Estimates, from a fitted model

Columns: ML-estimated lattice part of the thermal conductivity [W/(m K)]; ML-estimated microhardness [GPa]; ML-estimated bulk modulus [gigapascals]; ML-estimated coefficient of thermal conductivity [W/(m K)]
Cd4Ca21Sb18 1.06 2.5 41 1.3
RuSeS 17.3 14 170 12
Ag2ZnGeTe4 0.85 1.8 42 1.0
Bi0.25Ag0.75Se 0.346 0.72 50 0.70
Si3Ru 8.9 10 170 14
SiSeS 4.67 1.3 15 4.6
LaAlCo 3.92 5.2 62 5.9
Pr0.9Fe3.88Rh0.12Sb12 (space group Im-3, cubic) 1.23 4.5 90 1.5
Te0.83FeS0.17 2.50 1.9 37 2.2
CoGe2S4 6.9 3.2 36 3.2
DyFe5.76Ni0.24Sn6 2.86 5.8 110 7.4
CrBe3KS5 4.86 4.3 49 2.6
TbS2 3.42 4.0 90 2.4
Cr1.26Os0.74As 4.64 7.2 170 3.8
CoBiCr 3.64 4.1 100 4.3
Cu2ZnGeO4 2.84 4.6 100 2.8
CuMgEu 2.62 1.9 36 24
Ag2As 0.71 1.1 80 15
MoSe1.6Te0.4 14.8 3.1 47 17
Yb0.94Co0.04Fe3.96Sb12.07 1.24 4.2 90 1.5
TiIn3Pt2 2.25 4.4 140 12
Fe0.99Ir0.01As2 15.7 7.6 130 10
HfCu2 (space group P6/mmm) 5.5 4.5 130 24
NdIr2Ge2 (space group I4/mmm, tetragonal) 5.6 6.0 150 18